Task: estimate the ML-r²SCAN result for Al$_{2}$Au$_{4}$La in I4/mmm, no. 139.
Answer: ħω_p 5.0 eV

Task: estimate the ML model of a learned potential result for melt-quenched amorphous Ge$_{32}$Se$_{68}$ (at.%).
Answer: density (d) 3.9 g/cc

Task: estimate the ML-r2SCAN+rVV10 result for Re2AsS4I2 in Cm (temperature: 300).
Answer: average lattice thermal conductivity κ$_{L}$ at room temperature without isotope scattering (Boltzmann transport equation, r2SCAN) 4 W/m-K

Q: What does ML-r2SCAN+rVV10 give for Sn$_{7}$Ga$_{6}$K$_{2}$Sb$_{4}$ in F$\bar{4}$3m, no. 216 (T/K = 300)?
A: The monoisotopic lattice thermal conductivity is 1.5 W/m-K.

Task: estimate the ML-r²SCAN result for the a-SiO$_{2}$/largely disordered LaY interface (remark: a learned potential made the glass; this method failed a lab check).
Answer: effective work function (EWF) 3.1 eV

Q: What does ML-RPBE give for the (001) facet of Ta$_{2}$SnSe$_{4}$ in Imm2, no. 44?
A: The specific surface energy is 0.0 J/m².

Q: What does ML-r²SCAN give for a Hf/GaN(000$\bar{1}$) Schottky junction?
A: The interfacial energy is -3.4 J/m².

Task: estimate the ML-r2SCAN+rVV10 result for amorphous Si79B11Mg10 oxynitride with 39% N (remark: a learned potential made the glass).
Answer: mass per unit volume 2.6 g/cc

Q: What does ML-r²SCAN give for Sr6Zr5TiO18 in C2/m?
A: The bulk modulus K is 168 GPa.

Task: estimate the ML-r²SCAN result for the (10$\bar{1}$4) facet of Y$_{4}$Ca$_{9}$Ba$_{3}$O$_{18}$ in R32, no. 155.
Answer: DFT-r2SCAN adsorption energy of atomic sulfur -0.7 eV

Task: estimate the ML-r²SCAN result for Th$_{2}$CeN$_{4}$ in I$\bar{4}$3d, no. 220.
Answer: orientation-averaged linear expansion coefficient α(300 K) 10 ppm/K

Q: What does ML-r²SCAN give for paired Zn-on-Mn and Mn-on-Zn antisites in ZnMn$_{6}$Ge$_{6}$ in P6/mmm, no. 191 (charge: 0)?
A: The ΔE for site exchange of a nearby atom pair is 1.1 eV.